Estimates, from a fitted model

For each compound: ML-estimated atomic volume Ω [Å³]; ML-estimated total thermal conductivity [W/(cm K)]; ML-estimated enthalpy of formation [eV/atom]; ML-estimated Debye temperature [kelvin]
RbCuF3 is 14.40 0.0203 -2.4 300
LiDy2IrO6 is 11.42 0.0283 -2.6 380
Ho7Co6Si23 is 15.79 0.168 -0.61 470
Dy1.9La0.1Zr2O7 is 13.22 0.0174 -3.8 520
Ca5Sn2P6 is 23.9 0.0181 -1.0 360
K2Ca2Ta3O10 is 13.79 0.0238 -3.1 440
Rb2Sr2Si2O7 is 16.20 0.0125 -3.1 370
LuCuMo2O8 is 13.11 0.0207 -2.2 340